# Estimates from a network trained on simulations for possibly hypothetical materials

compound	symmetry	functional	result
Ba<sub>2</sub>RhP	Amm2	ML-r2SCAN+rVV10	Drude plasma energy ħΩ_p 1.3 eV
Ni6Zn5Al	C2/m	ML-r²SCAN	Drude plasma energy ħΩ_p 6.0 eV
GaGeBe<sub>4</sub>	I4<sub>1</sub>/amd	ML-r²SCAN	Drude plasma energy ħΩ_p 6.3 eV
V3Ga	Cmcm	ML-r²SCAN	Drude plasma energy ħΩ_p 2.1 eV
In<sub>8</sub>C<sub>3</sub>OBr<sub>4</sub>	R-3m	ML-r²SCAN	Drude plasma energy ħΩ_p 2.0 eV
NdCoGe	P4/nmm	ML-r2SCAN, from the Fermi surface	mean intraband plasma frequency 2.0 eV
In<sub>5</sub>NiAuS<sub>10</sub>	P4mm	ML-r2SCAN+rVV10	Drude plasma energy ħΩ_p 0.7 eV
BaPt<sub>3</sub>GeAs	Cmcm	ML-r²SCAN	Drude plasma energy ħΩ_p 3.3 eV
Ba2Sb	I4/mmm	ML-r2SCAN+rVV10	Drude plasma energy ħΩ_p 1.7 eV
Mg<sub>2</sub>CoRh<sub>9</sub>	P4/mmm	ML-r²SCAN	Drude plasma energy ħΩ_p 4.4 eV
LaScSn3	P63/mmc	ML-r²SCAN	Drude plasma energy ħΩ_p 2.6 eV
Mg<sub>4</sub>TaNb<sub>3</sub>Cu<sub>4</sub>Ag<sub>4</sub>	F-43m	ML-r²SCAN	Drude plasma energy ħΩ_p 2.4 eV
V4GeAs2	I4/mcm	ML-r²SCAN	Drude plasma energy ħΩ_p 1.8 eV
CaPdZnSn2	P1	ML-r²SCAN	Drude plasma energy ħΩ_p 4.7 eV
YVZn4	F-43m	ML-r²SCAN	Drude plasma energy ħΩ_p 2.6 eV
YbMn2Cl2	P-3m1	ML-r²SCAN	Drude plasma energy ħΩ_p 1.0 eV
Ca<sub>3</sub>Ni<sub>7</sub>As<sub>4</sub>	C2/m	ML-r²SCAN	Drude plasma energy ħΩ_p 2.6 eV
Al<sub>2</sub>NiSn<sub>6</sub>	Cmmm	ML-r²SCAN	Drude plasma energy ħΩ_p 6.0 eV
C<sub>3</sub>Re<sub>2</sub>B<sub>2</sub>N<sub>3</sub>	I4/mmm	ML-r²SCAN	Drude plasma energy ħΩ_p 4.5 eV
SrAl<sub>2</sub>Ni<sub>4</sub>Ge<sub>4</sub>	P-6m2	ML-r²SCAN	Drude plasma energy ħΩ_p 4.1 eV
YPdAgIn	F-43m	ML-r²SCAN	Drude plasma energy ħΩ_p 5.3 eV
La<sub>3</sub>NbVPdPt<sub>5</sub>	F-43m	ML-r²SCAN	Drude plasma energy ħΩ_p 2.5 eV
PdCu<sub>4</sub>Rh	P-3m1	ML-r²SCAN	Drude plasma energy ħΩ_p 5.8 eV
Ca<sub>4</sub>GdFe<sub>6</sub>Ni<sub>9</sub>As<sub>2</sub>Pd<sub>2</sub>	R-3	ML-r²SCAN	Drude plasma energy ħΩ_p 2.3 eV
ZnCu<sub>10</sub>PtAu<sub>2</sub>	C2/m	ML-r²SCAN	Drude plasma energy ħΩ_p 6.5 eV
Ti<sub>6</sub>GeO<sub>4</sub>	Cmcm	ML-r²SCAN	Drude plasma energy ħΩ_p 2.4 eV
Al<sub>3</sub>Zn<sub>6</sub>Ni<sub>2</sub>Pt	Pnma	ML-r²SCAN	Drude plasma energy ħΩ_p 4.6 eV
Ti<sub>5</sub>GeSb<sub>3</sub>Pd<sub>4</sub>Ru<sub>5</sub>	P4/mmm	ML-r²SCAN	Drude plasma energy ħΩ_p 2.7 eV
Ca<sub>10</sub>La<sub>3</sub>Sm<sub>4</sub>Mg<sub>7</sub>Rh<sub>6</sub>	P2/m	ML-r²SCAN	Drude plasma energy ħΩ_p 2.1 eV
SrRh<sub>6</sub>PdSb<sub>3</sub>	P-6m2	ML-r²SCAN	Drude plasma energy ħΩ_p 2.9 eV
SrCa<sub>2</sub>LaPd	P4/mmm	ML-r²SCAN	r2SCAN plasma frequency 2.6 eV
Hf<sub>8</sub>InN<sub>2</sub>	C2/m	ML-r²SCAN	Drude plasma energy ħΩ_p 2.3 eV